Predictions of a model fitted to DFT for possibly hypothetical materials

crystal & space group & method & result \\
\hline
In10Ga5As9P6 & I2_13 & ML-r2SCAN & shear modulus 35.7 GPa \\
Cd2Ni(PO4)2 & P-1 & ML-r²SCAN+U & electron effective mass 0.49 electron masses \\